# ML estimates for real and hypothetical materials

Compound	Symmetry	Case	Functional	Remark	Result
a-Ga₀.₈Sr₀.₂O₁.₄/InP	-	-	ML-r2SCAN with hybrid band edges, after melting in r2SCAN	this method failed a lab check	electron barrier height 0.99 eV
Co₈₈Sc₁₂ glass	-	-	ML-r2SCAN	a learned potential made the glass	gravimetric density 7.84 g/cm^3
MnPdSb	Im-3m	-	ML-r2SCAN	-	bulk elastic modulus 102 GPa
Ga₂S₈Sc₂₂Se₃Te₆	C2/m	-	ML-PBEsol+SOC	-	electrical resistivity at 300 K 90 micro-ohm cm
GaO₃Sc	R3̄	point defect Scᵢ	ML-r2SCAN with HSE06 band edges	further charges may be stable	donor level (+1/0) above E_v 5.55 eV
(0001)-oriented C₅Pb₂Sc₂Zr₄ surface	P3̄m1	-	ML-r2SCAN	-	E_surf 0.24 J m⁻²
B₄InO₆	R3̄	-	ML-r2SCAN	-	m_h 2.89 m₀
CoRu₃Sc₂	Cmmm	-	ML-r2SCAN	-	modulus of rigidity (G) 74 GPa
AlP–AlAsSb (Sb fraction 0.125) heterointerface, pseudomorphic on GaAs₀.₅P₀.₅(001)	-	-	ML-HSE06+SOC	this method failed a lab check	valence-band offset (AlP minus AlAs₀.₈₇₅Sb₀.₁₂₅) -0.90 eV
tetragonal TaO₂(100) grown on hexagonal Ca₅P₃O₁₂F(0001)	-	-	ML-r2SCAN+rVV10	this method failed a lab check	work of separation (WoS) 0.96 J m⁻²
PbHfO₃–SrHf₀.₂₅Sn₀.₇₅O₃ heterointerface, pseudomorphic on SrTiO₃(001)	-	-	an ML model of a dielectric-dependent hybrid+SOC	this method failed a lab check	conduction-band offset (SrHf₀.₂₅Sn₀.₇₅O₃ minus PbHfO₃) 0.99 eV
CO₂Se₁₄Si₇	C2	-	ML-r2SCAN	-	optical dielectric constant 4.66